{"formula": "ordered In₁.₅Ga₀.₅O₃", "sg": "Ia3̄, no. 206", "case": "Ga-site Mg", "xc": "ML-r²SCAN with HSE06 band edges", "remark": "further charges may be stable", "(−/0) thermodynamic transition level above the valence band edge [eV]": 0.71}
{"formula": "BaMg3(CO3)4", "sg": "R32", "case": "N on O's site", "xc": "ML-r²SCAN with HSE06 band edges", "remark": "further charges may be stable", "(−/0) thermodynamic transition level above the valence band edge [eV]": 2.76}
{"formula": "silver indium diselenide", "sg": "I4̄2d, no. 122", "case": "Ag vacancy defect", "xc": "ML-HSE06", "remark": "further charges may be stable", "(−/0) thermodynamic transition level above the valence band edge [eV]": 0.04}
{"formula": "CdIn2SiAs4", "sg": "I-42m", "case": "Sb on As's site", "xc": "ML-HSE06", "remark": "further charges may be stable", "(−/0) thermodynamic transition level above the valence band edge [eV]": 1.47}
{"formula": "InIrMgTi", "sg": "Cc, no. 9", "case": "Ir-on-Mg antisite", "xc": "ML-HSE06", "remark": "further charges may be stable", "(−/0) thermodynamic transition level above the valence band edge [eV]": 0.45}
{"formula": "ordered Hf₀.₁₂₅Ti₀.₈₇₅O₂", "sg": "P1, no. 1", "case": "interstitial O", "xc": "ML-r²SCAN+rVV10 with HSE06 band edges", "remark": "further charges may be stable", "(−/0) thermodynamic transition level above the valence band edge [eV]": 2.25}
{"formula": "ordered Ga₀.₈₇₅Al₀.₁₂₅As", "sg": "F4̄3m, no. 216", "case": "As-site N", "xc": "ML-HSE06", "remark": "further charges may be stable", "(−/0) thermodynamic transition level above the valence band edge [eV]": 1.42}
{"formula": "La₂O₄Sr", "sg": "C2/m, no. 12", "case": "interstitial O", "xc": "ML-HSE06", "remark": "further charges may be stable", "(−/0) thermodynamic transition level above the valence band edge [eV]": 1.76}
{"formula": "In2Ga3Sb2P3", "sg": "P63/mmc", "case": "interstitial P", "xc": "ML-HSE06", "remark": "further charges may be stable", "(−/0) thermodynamic transition level above the valence band edge [eV]": 0.16}
{"formula": "Ba₂O₁₆Zr₇", "sg": "R3̄, no. 148", "case": "Zr-site Nb", "xc": "ML-r²SCAN with HSE06 band edges", "remark": "further charges may be stable", "(−/0) thermodynamic transition level above the valence band edge [eV]": 4.66}
{"formula": "Ag₂MgSiTe₄", "sg": "I4̄2m, no. 121", "case": "Ag-on-Mg antisite", "xc": "ML-r²SCAN+rVV10 with HSE06 band edges", "remark": "further charges may be stable", "(−/0) thermodynamic transition level above the valence band edge [eV]": 0.08}
{"formula": "Ga2Fe6GeMo3O23", "sg": "C2/m", "case": "Al on Fe's site", "xc": "ML-HSE06", "remark": "further charges may be stable", "(−/0) thermodynamic transition level above the valence band edge [eV]": 3.00}
{"formula": "Mg₃SeTe₂", "sg": "Cc, no. 9", "case": "Se-site N", "xc": "ML-r²SCAN+rVV10 with HSE06 band edges", "remark": "further charges may be stable", "(−/0) thermodynamic transition level above the valence band edge [eV]": 0.49}
{"formula": "RbSbSe₂", "sg": "Pbca, no. 61", "case": "Se-on-Sb antisite", "xc": "ML-HSE06", "remark": "further charges may be stable", "(−/0) thermodynamic transition level above the valence band edge [eV]": 0.79}
{"formula": "gallium sesquisulfide", "sg": "P6₁, no. 169", "case": "Ga-site Zn", "xc": "ML-r²SCAN with HSE06 band edges", "remark": "further charges may be stable", "(−/0) thermodynamic transition level above the valence band edge [eV]": 0.80}
{"formula": "pectolite (Ca₂HNaO₉Si₃)", "case": "O-site N", "xc": "ML-DD-RSH-CAM", "remark": "further charges may be stable", "(−/0) thermodynamic transition level above the valence band edge [eV]": 4.63}
{"formula": "triphosphorus pentanitride", "sg": "C2/c, no. 15", "case": "N-site Ge", "xc": "ML-DD-RSH-CAM", "remark": "further charges may be stable", "(−/0) thermodynamic transition level above the valence band edge [eV]": 2.66}
{"formula": "AlSe₃Si", "sg": "P3̄1m, no. 162", "case": "Se-site As", "xc": "ML-r²SCAN+rVV10 with HSE06 band edges", "remark": "further charges may be stable", "(−/0) thermodynamic transition level above the valence band edge [eV]": 1.03}
{"formula": "gadolinia", "sg": "Pbcn, no. 60", "case": "O-site N", "xc": "ML-r²SCAN with HSE06 band edges", "remark": "further charges may be stable", "(−/0) thermodynamic transition level above the valence band edge [eV]": 2.21}
{"formula": "lithium ditungstate", "sg": "P1̄, no. 2", "case": "O-site N", "xc": "ML-HSE06", "remark": "further charges may be stable", "(−/0) thermodynamic transition level above the valence band edge [eV]": 2.28}
{"formula": "Li₈NdPr₄Te₁₆Y₃", "sg": "Cc, no. 9", "case": "Li-site Cr", "xc": "ML-r²SCAN with HSE06 band edges", "remark": "further charges may be stable; 4f levels left out", "(−/0) thermodynamic transition level above the valence band edge [eV]": 1.43}
{"formula": "Cu2MgSiSe4", "sg": "Pmn21", "case": "Li on Mg's site", "xc": "ML-r²SCAN with HSE06 band edges", "remark": "further charges may be stable", "(−/0) thermodynamic transition level above the valence band edge [eV]": 0.09}
{"formula": "fresnoite (Ba₂O₈Si₂Ti)", "case": "Ba-site K", "xc": "ML-r²SCAN with HSE06 band edges", "remark": "further charges may be stable", "(−/0) thermodynamic transition level above the valence band edge [eV]": 1.52}
{"formula": "Te₄ThTl₄", "sg": "R32, no. 155", "case": "Th vacancy defect", "xc": "ML-HSE06", "remark": "further charges may be stable", "(−/0) thermodynamic transition level above the valence band edge [eV]": 0.20}